Predictions of a model fitted to DFT for possibly hypothetical materials.

- Hf10TaTiPt8 (space group P3m1): ML-r2SCAN meta-GGA C11 269 GPa
- HfYNi₂ (space group No. 65): ML-r2SCAN meta-GGA C11 161 GPa
- NaCl-type dysprosium monosulfide: ML-r2SCAN+rVV10 C11 258 GPa
- Rh5K (space group Cmmm): ML-r2SCAN meta-GGA C11 213 GPa
- Sc2Ir3Zn (space group P63/mmc): ML-r2SCAN meta-GGA C11 308 GPa
- Ba₅Mg₄In (space group No. 123): ML-r2SCAN meta-GGA C11 25 GPa
- YOF (space group P4/nmm): ML-r2SCAN meta-GGA C11 259 GPa
- Mn₈In₄ON₃ (space group No. 164): ML-r2SCAN meta-GGA C11 174 GPa